Values estimated by a neural network for materials that may not exist (not first-principles results).

ML-r2SCAN meta-GGA run on TiMnNb4 (F-43m, No. 216) finished: ΔEf = 0.09 eV per atom
ML-r²SCAN+rVV10 run on Rb3Y3PuSe8 (R-3m, No. 166) finished: ΔEf = -1.94 eV per atom
ML-r2SCAN meta-GGA run on ZrO2–crystalline Nb3YC4 interface (remark: a learned potential made the glass) finished: rigid work of separation = 2.35 J/m^2
ML-r²SCAN+rVV10 with HSE06 band edges run on C2/m Nb2Se(100) on I4/mmm SnF4(001) (remark: this method failed a lab check) finished: n-type SBH = 0.03 eV
ML-r²SCAN+rVV10 run on amorphous Mg-doped SnO2 (7 cation % Mg) (remark: a learned potential made the glass) finished: density = 6.41 g/cc
ML-r²SCAN with HSE06's shift run on amorphous germanium-arsenic-tellurium (17 at.% Ge, 14 at.% As and 69 at.% Te) (remark: a learned potential made the glass; this method failed a lab check) finished: estimated Tauc-plot optical bandgap = 0.64 eV
an ML model of the study of adsorption in HSE06 (starting from r²SCAN's structures) run on YScMo2C3(120) surface (Cm, No. 8) finished: HSE06 adsorption energy of OH = -2.23 eV
ML-r²SCAN+rVV10 with HSE06 band edges run on In2W3Br9 (C2/m, No. 12), tungsten vacancy (V_W) (remark: further charges may be stable) finished: charge-state transition level (0/1−) referenced to the VBM = 0.87 eV